Machine-learning estimates, not calculations

1. I4/mmm praseodymium oxytelluride (103)/P2₁/m zirconium trisulfide (001) junction: estimated r2SCAN+rVV10 work of separation 0.54 J/m²
2. P6₃/mcm Zr₅Ge₃(101̄0)/Cmcm indium phosphate (001) junction: estimated r2SCAN+rVV10 (remark: this method failed a lab check: work of separation) work of separation 3.15 J/m²
3. Pmn2₁ AgCd₂GaS₄(100)/P3₁21 bismuth phosphate (101̄0) junction: estimated r2SCAN+rVV10 work of separation 0.86 J/m²
4. Im-3m Cr(100) on Fm-3m Ni(100): estimated r2SCAN+rVV10 work of separation 4.09 J/m²